Machine-learning estimates, not calculations

Nb3B2(111) grown on Ti3SiC2(0001) by ML-r²SCAN+rVV10 -> work of separation 4.72 J m⁻²
LaMg(100) grown on CuScS2(11-20) by ML-r²SCAN+rVV10 (remark: this method failed a lab check: work of separation) -> work of separation 1.75 J m⁻²